Values estimated by a neural network for real and hypothetical materials (not simulated directly).

TaRh3/InGaP2(110) metal-semiconductor junction / ML-DFT-r2SCAN / interface energy: 0.30 J/m²
LuVO4 [I41/amd], Si on V's site, in the growth that favours it most / ML-r²SCAN with HSE06 band edges (remark: further charges may be stable) / formation energy with Fermi level in mid gap: 0.50 eV